Estimated by a model fitted to DFT

Q: What does estimated r2SCAN+rVV10 give for P63/mmc V2AlC(10-10) on Cmcm ZrSi(111)?
A: The work of separation is 2 J/m².